Surrogate-model predictions

surrogate r²SCAN+rVV10 predicts that Fm-3m Ag(110) on P4/nmm LaOF(101) (remark: this method failed a lab check: work of separation) has an ideal work of separation (W_sep) of 0.7 J/m². surrogate r²SCAN+rVV10 predicts that cubic FeCo (110) on a rhombohedral RbTmS2 (10-14) substrate (remark: this method failed a lab check: work of separation) has an ideal work of separation (W_sep) of 1.7 J/m². surrogate r²SCAN+rVV10 predicts that rhombohedral MnTiO3 (10-14) on an orthorhombic K2S3 (100) substrate has an ideal work of separation (W_sep) of 0.7 J/m². surrogate r²SCAN+rVV10 predicts that tetragonal W2B (211) on a hexagonal LiO (10-10) substrate (remark: this method failed a lab check: work of separation) has an ideal work of separation (W_sep) of 2.8 J/m². surrogate r²SCAN+rVV10 gives X1 oxyorthosilicate-structured La2SiO5 (−101) covered by Cr (110) (remark: this method failed a lab check: a work of adhesion's change between two substrates) a separation work of 1.5 J/m². surrogate r²SCAN+rVV10 predicts that F-43m LiAlSi(100) on I-42d CdGeAs2(100) has an ideal work of separation (W_sep) of 1.7 J/m². surrogate r²SCAN+rVV10 gives orthorhombic CuSe2 (001) on a hexagonal TaS2 (0001) substrate an ideal work of separation (W_sep) of 0.3 J/m². surrogate r²SCAN+rVV10 predicts that P63/mmc Co(0001) on P21/m NbSe3(001) has an ideal work of separation (W_sep) of 1.8 J/m². surrogate r²SCAN+rVV10 predicts that rhombohedral Sb (0001) on a monoclinic Cu2GeS3 (010) substrate (remark: this method failed a lab check: work of separation) has an ideal work of separation (W_sep) of 0.4 J/m². surrogate r²SCAN+rVV10 gives Im-3m Nb(111) on I4/mmm In(101) an ideal work of separation (W_sep) of 2.9 J/m². surrogate r²SCAN+rVV10 gives cubic PdCu3 (110) on a 4H SiC (11-20) substrate (remark: this method failed a lab check: work of separation) an ideal work of separation (W_sep) of 2.8 J/m². surrogate r²SCAN+rVV10 predicts that rhombohedral Sb (0001) on an orthorhombic Bi2O2S (110) substrate (remark: this method failed a lab check: work of separation) has an ideal work of separation (W_sep) of 0.3 J/m². surrogate r²SCAN+rVV10 predicts that cubic Pd16S7 (110) on a rhombohedral RbLaS2 (10-14) substrate (remark: this method failed a lab check: work of separation) has an ideal work of separation (W_sep) of 1.3 J/m². surrogate r²SCAN+rVV10 gives Si-terminated W5Si3-structured Mo5Si3 (110) covered by Ce (001) (remark: this method has passed no lab check, and failed one on pairs that react) a separation work of 3 J/m². surrogate r²SCAN+rVV10 predicts that Fm-3m ScSe(100) on Im-3m Nb(100) has an ideal work of separation (W_sep) of 2 J/m². surrogate r²SCAN+rVV10 gives cubic Li2Se (110) on a tetragonal RuIn3 (101) substrate an ideal work of separation (W_sep) of 0.8 J/m². surrogate r²SCAN+rVV10 predicts that hexagonal Hf2S (0001) on a rhombohedral RbErS2 (0001) substrate (remark: this method failed a lab check: work of separation) has an ideal work of separation (W_sep) of 0.4 J/m². surrogate r²SCAN+rVV10 gives orthorhombic ScGe (001) on a cubic Mo3Ge (100) substrate an ideal work of separation (W_sep) of 3.5 J/m². surrogate r²SCAN+rVV10 predicts that orthorhombic Rh2O3 (100) on a cubic TlCl (110) substrate has an ideal work of separation (W_sep) of 1 J/m². surrogate r²SCAN+rVV10 gives trigonal Ta2C (01-11) on a cubic LaMg2 (111) substrate an ideal work of separation (W_sep) of 2.7 J/m². surrogate r²SCAN+rVV10 predicts that monoclinic MoO2 (10-1) on a cubic Cu (111) substrate has an ideal work of separation (W_sep) of 1.3 J/m². surrogate r²SCAN+rVV10 gives orthorhombic ScGe2 (010) on a cubic CeO2 (111) substrate (remark: this method failed a lab check: work of separation) an ideal work of separation (W_sep) of 2 J/m². surrogate r²SCAN+rVV10 predicts that orthorhombic IrGe (001) on a tetragonal NbPd3 (112) substrate has an ideal work of separation (W_sep) of 3.4 J/m². surrogate r²SCAN+rVV10 predicts that P63/mmc V2AlC(10-10) on I41/amd WB(112) has an ideal work of separation (W_sep) of 2.6 J/m². surrogate r²SCAN+rVV10 predicts that cubic Rh (100) on a rhombohedral Bi2Te2Se (0001) substrate (remark: this method failed a lab check: work of separation) has an ideal work of separation (W_sep) of 1.7 J/m². surrogate r²SCAN+rVV10 predicts that orthorhombic BaSiO3 (001) on an orthorhombic CuSbS2 (001) substrate has an ideal work of separation (W_sep) of 0.4 J/m². surrogate r²SCAN+rVV10 gives β-YF3-structured YF3 (010) covered by V (110) (remark: this method failed a lab check: a work of adhesion's change between two substrates) a separation work of 0.8 J/m². surrogate r²SCAN+rVV10 gives cubic Ta (100) on an orthorhombic K2PtS2 (001) substrate (remark: this method failed a lab check: work of separation) an ideal work of separation (W_sep) of 0.4 J/m². surrogate r²SCAN+rVV10 predicts that orthorhombic HfSi2 (010) on a hexagonal GaN (10-10) substrate (remark: this method failed a lab check: work of separation) has an ideal work of separation (W_sep) of 2.2 J/m². surrogate r²SCAN+rVV10 predicts that orthorhombic perovskite-structured SrSnO3 (001) covered by Ir (111) (remark: this method failed a lab check: a work of adhesion's change between two substrates) has a separation work of 1.9 J/m². surrogate r²SCAN+rVV10 predicts that hexagonal Pt2B (0001) on an orthorhombic LaRh (111) substrate has an ideal work of separation (W_sep) of 3.2 J/m². surrogate r²SCAN+rVV10 predicts that Pnma SrHfO3(101) on F-43m GaAs(100) has an ideal work of separation (W_sep) of 1.4 J/m².